Estimated by a model fitted to DFT

{"compound": "W(111) [Pm-3n]/cubic Cu(100) junction", "method": "ML-predicted r2SCAN+rVV10", "separation work [J m-2]": 4.25}
{"compound": "cubic K₂Se(110)/orthorhombic Sb₂S₃(101) junction", "method": "ML-predicted r2SCAN+rVV10", "separation work [J m-2]": 0.42}
{"compound": "cubic MgS(100)/tetragonal BiOF(001) junction", "method": "ML-predicted r2SCAN+rVV10", "separation work [J m-2]": 1.26}
{"compound": "Pm-3m BaMoO3(110) on Pnma YScO3(100)", "method": "ML-predicted r2SCAN+rVV10", "remark": "this method failed a lab check: work of separation", "separation work [J m-2]": 2.76}